Ho2CrRh2S6 (holmium chromium rhodium sulfide) [#12]
functional: ML-DFT (r2SCAN)
density: 6.24 g/cm^3